Estimated by a model fitted to DFT

β-silicon nitride, complex of O incorporated on the N sublattice and La incorporated on the Si sublattice (O$_{\mathrm{N}}$–La$_{\mathrm{Si}}$) by ML-HSE06 → binding energy (positive if they attract) (La_Si(-1) + O_N(+1) → La_Si–O_N(0)) 2.09 eV
α-quartz silicon dioxide (P3$_2$21), complex of a Fe interstitial defect and N incorporated on the O sublattice (Fe$_{\mathrm{i}}$–N$_{\mathrm{O}}$) by ML-HSE06 → binding energy (positive if they attract) (N_O(0) + Fe_i(+1) → N_O–Fe_i(+1)) 2.01 eV
hexagonal germania, complex of a Fe interstitial defect and In incorporated on the Ge sublattice (Fe$_{\mathrm{i}}$–In$_{\mathrm{Ge}}$) by ML-estimated HSE06 → binding energy (positive if they attract) (In_Ge(-1) + Fe_i(+1) → In_Ge–Fe_i(0)) 1.09 eV
hexagonal boron nitride, complex of P incorporated on the N sublattice and In incorporated on the B sublattice (P$_{\mathrm{N}}$–In$_{\mathrm{B}}$) by ML-estimated HSE06 → binding energy (positive if they attract) (Fermi level at mid-gap) 0.45 eV
3C-SiC (F-43m), Bi on C's site next to interstitial F by ML-HSE06 → binding energy (positive if they attract) (Bi_C(+1) + F_i(-1) → Bi_C–F_i(0)) 1.11 eV
molybdenite (molybdenum disulphide) (P6$_3$/mmc), complex of Ti incorporated on the Mo sublattice and In incorporated on the Mo sublattice (Ti$_{\mathrm{Mo}}$–In$_{\mathrm{Mo}}$) by ML-HSE06 → binding energy (positive if they attract) (In_Mo(-1) + Ti_Mo(0) → In_Mo–Ti_Mo(-1)) 0.13 eV
gallium(III) nitride, complex of F incorporated on the N sublattice and As incorporated on the N sublattice (F$_{\mathrm{N}}$–As$_{\mathrm{N}}$) by ML-predicted HSE06 → binding energy (positive if they attract) (Fermi level at mid-gap) 0.21 eV
zinc(II) oxide, complex of N incorporated on the O sublattice and As incorporated on the O sublattice (N$_{\mathrm{O}}$–As$_{\mathrm{O}}$) by ML-HSE06 → binding energy (positive if they attract) (between neutral defects) 1 eV
diamond-cubic Ge (Fd-3m), As on Ge's site next to interstitial Cu by estimated HSE06 → binding energy (positive if they attract) (between neutral defects) 0.1 eV
o-hafnia (Pca2$_1$), complex of Sn incorporated on the Hf sublattice and C incorporated on the Hf sublattice (Sn$_{\mathrm{Hf}}$–C$_{\mathrm{Hf}}$) by ML-HSE06 → binding energy (positive if they attract) (C_Hf(0) + Sn_Hf(0) → C_Hf–Sn_Hf(0)) 0.54 eV
cubic yttria, complex of Li incorporated on the Y sublattice and Cd incorporated on the Y sublattice (Li$_{\mathrm{Y}}$–Cd$_{\mathrm{Y}}$) by ML-predicted HSE06 → binding energy (positive if they attract) (Cd_Y(-1) + Li_Y(-2) → Cd_Y–Li_Y(-3)) -0.3 eV
indium(III) phosphide, complex of a Co interstitial defect and a vacancy on the P sublattice (Co$_{\mathrm{i}}$–V$_{\mathrm{P}}$) by ML-predicted HSE06 → binding energy (positive if they attract) (v_P(-1) + Co_i(+1) → v_P–Co_i(0)) 1.15 eV
ceria (CeO2) (Fm-3m), Cl on O's site next to interstitial Co by estimated HSE06 → binding energy (positive if they attract) (Cl_O(+1) + Co_i(0) → Cl_O–Co_i(+1)) 0.32 eV
aluminum nitride, complex of Ge incorporated on the Al sublattice and Ga incorporated on the N sublattice (Ge$_{\mathrm{Al}}$–Ga$_{\mathrm{N}}$) by estimated HSE06 → binding energy (positive if they attract) (Ga_N(0) + Ge_Al(+1) → Ga_N–Ge_Al(+1)) 0.8 eV
θ-aluminum oxide, complex of a Mn interstitial defect and Sn incorporated on the Al sublattice (Mn$_{\mathrm{i}}$–Sn$_{\mathrm{Al}}$) by ML-predicted HSE06 → binding energy (positive if they attract) (between neutral defects) 0.9 eV
beta-gallium(III) oxide, complex of a vacancy on the Ga sublattice and a vacancy on the Ga sublattice (V$_{\mathrm{Ga}}$–V$_{\mathrm{Ga}}$) by ML-estimated HSE06 → binding energy (positive if they attract) (v_Ga(+1) + v_Ga(+1) → v_Ga–v_Ga(+2)) 0.78 eV
zinc-blende ZnS, complex of a Cl interstitial defect and Ag incorporated on the Zn sublattice (Cl$_{\mathrm{i}}$–Ag$_{\mathrm{Zn}}$) by estimated HSE06 → binding energy (positive if they attract) (Fermi level at the valence band's top) 0.39 eV
monoclinic ordered Hf$_{0.5}$Zr$_{0.5}$O$_2$ (Pc), complex of W incorporated on the Hf sublattice and Lu incorporated on the Hf sublattice (W$_{\mathrm{Hf}}$–Lu$_{\mathrm{Hf}}$), ordered alloy phase by ML-HSE06 → binding energy (positive if they attract) (Lu_Hf(-1) + W_Hf(0) → Lu_Hf–W_Hf(-1)) 0.03 eV
cubic diamond (carbon), complex of a monovacancy and vanadium on a lattice site by ML-HSE06 → binding energy (positive if they attract) (vanadium_C(+1) + v_C(0) → vanadium_C–v_C(+1)) 6.6 eV
zinc-blende Si$_{0.5}$Ge$_{0.5}$, complex of Sb incorporated on the Ge sublattice and Cu incorporated on the Ge sublattice (Sb$_{\mathrm{Ge}}$–Cu$_{\mathrm{Ge}}$), ordered alloy phase by surrogate HSE06 → binding energy (positive if they attract) (between neutral defects) 1.36 eV
aluminum arsenide, complex of N incorporated on the As sublattice and N incorporated on the As sublattice (N$_{\mathrm{As}}$–N$_{\mathrm{As}}$) by ML-predicted HSE06 → binding energy (positive if they attract) (between neutral defects) -0.22 eV
gallium(III) arsenide, complex of a Mn interstitial defect and a Mn interstitial defect (Mn$_{\mathrm{i}}$–Mn$_{\mathrm{i}}$) by ML-HSE06 → binding energy (positive if they attract) (Mn_i(+1) + Mn_i(+1) → Mn_i–Mn_i(+2)) 0.5 eV
antiferrodistortive STO, complex of Se incorporated on the O sublattice and Fe incorporated on the Ti sublattice (Se$_{\mathrm{O}}$–Fe$_{\mathrm{Ti}}$) by ML-estimated HSE06 → binding energy (positive if they attract) (Fermi level at the host's own trapped hole's level) 0.2 eV
hexagonal lanthana, complex of Mo incorporated on the La sublattice and Ge incorporated on the La sublattice (Mo$_{\mathrm{La}}$–Ge$_{\mathrm{La}}$) by surrogate HSE06 → binding energy (positive if they attract) (Ge_La(-1) + Mo_La(0) → Ge_La–Mo_La(-1)) 0.44 eV
silicon, complex of a C interstitial defect and Ag on a lattice site (C$_{\mathrm{i}}$–Ag$_{\mathrm{Si}}$) by estimated HSE06 → binding energy (positive if they attract) (Ag_Si(-1) + C_i(-1) → Ag_Si–C_i(-2)) 1.48 eV
alpha-stannous oxide (P4/nmm), complex of Br incorporated on the O sublattice and As incorporated on the O sublattice (Br$_{\mathrm{O}}$–As$_{\mathrm{O}}$) by ML-predicted HSE06 → binding energy (positive if they attract) (As_O(-1) + Br_O(+1) → As_O–Br_O(0)) 0.39 eV
ZnTe (F-43m), Mg on Zn's site next to N on Te's site by estimated HSE06 → binding energy (positive if they attract) (between neutral defects) 0.51 eV
rutile stannic oxide (P4$_2$/mnm), complex of a C interstitial defect and As incorporated on the Sn sublattice (C$_{\mathrm{i}}$–As$_{\mathrm{Sn}}$) by ML-predicted HSE06 → binding energy (positive if they attract) (between neutral defects) 1.96 eV
magnesia, complex of a vacancy on the O sublattice and Cl incorporated on the O sublattice (V$_{\mathrm{O}}$–Cl$_{\mathrm{O}}$) by surrogate HSE06 → binding energy (positive if they attract) (between neutral defects) 0.31 eV
cubic calcium fluoride (Fm$\bar{3}$m), complex of a N interstitial defect and W incorporated on the Ca sublattice (N$_{\mathrm{i}}$–W$_{\mathrm{Ca}}$) by estimated HSE06 → binding energy (positive if they attract) (W_Ca(+2) + N_i(+1) → W_Ca–N_i(+3)) -0.46 eV
monoclinic IGZO (P2/m), complex of Li incorporated on the In sublattice and I incorporated on the O sublattice (Li$_{\mathrm{In}}$–I$_{\mathrm{O}}$), ordered alloy phase by ML-predicted HSE06 → binding energy (positive if they attract) (between neutral defects) 4.36 eV